Learned estimates of DFT results for real and hypothetical materials (not simulated directly).

crystal; symmetry; functional; ionization energy [eV]
Mn2CrSbO6(100); P21; ML-r2SCAN+U; 4.93